A fitted model's guesses for known or invented materials (not calculations).

ML-DFT (r2SCAN) run on WCa on amorphous HfO2 with 2 O/nm² between them (remark: a learned potential made the glass) finished: unrelaxed W_ad = 2.9 J/m²